Machine-learning estimates, not calculations

[ML-HSE06] wurtzite ZnO, mobile interstitial Ar in the 0 charge state: migration enthalpy = 0.81 eV
[surrogate HSE06] monoclinic ZrO2 (P21/c), one Al atom in place of a host Zr atom adjacent to In occupying one Zr site: pair binding energy at total charge 0 = 1.53 eV
[ML-predicted HSE06] CuAu-I ordered InGaAs2 (P-4m2), H atom at an interstitial site paired with an O_i interstitial, an ordered alloy: binding energy (positive if they attract) (Fermi level at the valence band's top) = 0.37 eV
[ML-HSE06] 2H-MoS2 (P63/mmc), 1NN complex of one Ba atom in place of a host Mo atom with the Ti_Mo substitutional defect (remark: shallow levels aren't counted): transition level below conduction band (-1/-2) = 0.66 eV
[ML-HSE06] 4H-SiC, single As atom replacing Si paired with an extra Co atom between lattice sites at nearest-neighbour distance (remark: shallow levels aren't counted): transition level for +2/+1 relative to the VBM = 1.86 eV
[ML-predicted HSE06] monoclinic HfO2, interstitial N atom adjacent to substitutional Sn on the Hf site: binding energy (positive if they attract) (Sn_Hf(0) + N_i(+2) → Sn_Hf–N_i(+2)) = 0.3 eV
[surrogate r2SCAN] ZnTe, Ge atom at an interstitial site carrying total charge -2, zinc-blende: migration enthalpy = 0.82 eV
[ML-predicted HSE06] hexagonal La2O3 (P-3m1), C in place of one O atom next to a Si_O substitution: binding energy of the +8 complex = -0.96 eV
[estimated r2SCAN] ZnS (F-43m), Hf migration by the interstitial mechanism, zinc-blende, charge +3: rate-limiting migration barrier = 1.41 eV
[ML-estimated HSE06] ZnSe (F-43m), Ti_i^+2, zinc-blende: energy barrier for diffusion (excluding formation) = 1.25 eV
[ML-estimated r2SCAN] Si2N2O (Cmc21), interstitial Cr atom in charge state 0, orthorhombic: migration barrier = 0.4 eV
[estimated HSE06] InGaZnO4 (P2/m), nearest-neighbor pair of an oxygen atom at an interstitial site and a Zr_Zn substitution, an ordered alloy: binding energy (positive if they attract) (Fermi level at mid-gap) = 0.28 eV
[ML-estimated HSE06] ZB InP, Ga-on-P substitution with the Se_P substitutional defect as its nearest neighbour: binding energy of the pair in charge state +1 = 0.17 eV
[estimated HSE06] bixbyite In2O3 (Ia-3), nearest-neighbour pair of a single O vacancy and Cu occupying one In site (remark: shallow levels aren't counted): thermodynamic +2/+1 level above the valence band = 0.5 eV
[surrogate HSE06] low quartz (SiO2), fluorine atom at an interstitial site next to a potassium interstitial: binding energy (positive if they attract) (F_i(-1) + K_i(-1) → F_i–K_i(-2)) = -0.13 eV
[ML-predicted r2SCAN] Al2O3, diffusing F interstitials [+1], θ-phase: migration barrier = 1.36 eV
[surrogate HSE06] wurtzite GaN, Cd at a site normally held by Ga paired with one Cl atom in place of a host N atom at nearest-neighbour distance: reaction energy gain for Cd_Ga(-1) + Cl_N(+2) → Cd_Ga–Cl_N(+1) = 1.36 eV
[surrogate r2SCAN] GaSb (F-43m), Cu migration by the vacancy mechanism, zinc-blende, on Ga's site, paired with a vacancy of Ga, charge +1: migration energy = 1.36 eV
[ML-HSE06] β-Ga2O3, N_O-Mn_i complex: binding energy (positive if they attract) (N_O(0) + Mn_i(+2) → N_O–Mn_i(+2)) = 1.09 eV
[ML-estimated r2SCAN] GeO2 (P3121), Pd(i) in charge state +1, α-quartz: diffusion barrier = 0.49 eV
[surrogate HSE06] c-BN, Si_B-Y_B pair: binding energy with the Fermi level at the valence band's top = -0.36 eV
[estimated HSE06] cubic GaAs, C on As's site next to Mo on Ga's site (remark: shallow levels aren't counted): charge transition level (0/-1) below the conduction band minimum = 0.26 eV
[ML-predicted HSE06] Hf0.5Zr0.5O2 in hafnia's polar orthorhombic form, with Hf and Zr in alternate (001) planes, first-neighbour pair formed by an interstitial O atom and Ga substituting for Zr (remark: shallow levels aren't counted): CBM-referenced depth of ε(-1/-3) = 3.12 eV
[surrogate HSE06] fluorite CaF2, Sb on the Ca sublattice directly beside a vacancy left by a missing Ca atom (remark: shallow levels aren't counted): thermodynamic charge transition level (0/-1) from the valence band = 1.54 eV